Estimates, from a fitted model

Columns: ML-estimated incompressibility [GPa]; ML-estimated thermal conductivity λ [W/(m K)]; ML-estimated highest phonon frequency [cm-1]; ML-estimated Debye temperature [K]
ReTe2 (P63/mmc, No. 194): 41.5, 6.6, 227, 171
NiMoH2O5: 61, 2.70, 2256, 390
ScTiInC: 120, 27.5, 582, 450
Zn0.85Cu0.15O: 138, 10.0, 612, 399
V3FeO9: 65, 2.73, 968, 411
Cu5P3 (P63/mcm, No. 193): 112, 24.5, 379, 319
KCr(SiO3)2: 105, 4.14, 1050, 608
Au0.01Pd0.99: 191, 69, 215, 274
AgO3: 31.6, 5.4, 922, 249
VAgWO6: 82, 1.36, 1023, 287
Ta3CrInPS7: 85, 1.40, 487, 266
C3O4 (P-421c, No. 114): 11.1, 4.17, 2179, 264
TbPt3O: 199, 15.1, 386, 250
Hg5In2Te6.4S1.6: 34.5, 0.50, 293, 138
CeMn2In5IrPd2: 100, 13.2, 226, 225
NbO3: 108, 4.03, 943, 440
CeCd0.7Sb1.2Bi0.8: 57, 1.67, 163, 180
Ti2AlP (P63/mmc, No. 194): 129, 27.9, 456, 585
ErTeCl: 30.9, 2.05, 224, 177
CuO3: 29.9, 8.4, 924, 329
SbPd3: 150, 14.4, 201, 213
Cr9Ge (C2/m, No. 12): 166, 7.2, 334, 527
CuFeNO: 120, 9.0, 839, 373
ZnAs2S4: 20.4, 1.54, 407, 215
Ti6GaSiC4: 170, 26.8, 693, 729
Co(ClO3)2: 23.1, 2.28, 1208, 274
WZrI: 53, 5.0, 253, 196
ZnGaO2: 126, 14.9, 644, 413
CsGdTe3.98S0.02: 27.7, 0.79, 199, 160
Y6As5: 85, 3.45, 221, 309
NdPSe4: 35.4, 1.30, 445, 203
TiV2: 138, 16.1, 299, 293